A fitted model's guesses for known or invented materials (not calculations):

1. AgSbS2 (C2/c), Sn on Sb's site: ML-HSE06 (remark: further charges may be stable) ε(0/-1) − E_v 0.56 eV
2. RbTaO₃ (rubidium tantalate) (C2/m, no. 12), substitutional tungsten on the tantalum site: ML-HSE06 (remark: further charges may be stable) ε(0/-1) − E_v 4.83 eV
3. LaVO₄ (lanthanum orthovanadate) (I4₁/amd, no. 141), substitutional silicon on the vanadium site: ML-HSE06 (remark: further charges may be stable) ε(0/-1) − E_v 1.06 eV
4. BBrO₄ (I-4, no. 82), oxygen interstitial: ML-r2SCAN with HSE06 band edges (remark: further charges may be stable) ε(0/-1) − E_v 3.19 eV
5. BiIrSe (P213), F on Se's site: ML-HSE06 (remark: further charges may be stable) ε(0/-1) − E_v 1.07 eV
6. ZnTi(AcO₃)₂ (R-3, no. 148), oxygen monovacancy: ML-DD-RSH-CAM (remark: further charges may be stable) ε(0/-1) − E_v 4.71 eV
7. La2AgBiS5 (Pnma), Bi vacancy: ML-r2SCAN+rVV10 with HSE06 band edges (remark: further charges may be stable) ε(0/-1) − E_v 0.44 eV
8. AcCl₃ (actinium(III) chloride) (P6₃/m, no. 176), substitutional sulfur on the chlorine site: ML-r2SCAN+rVV10 with HSE06 band edges (remark: further charges may be stable) ε(0/-1) − E_v 2.54 eV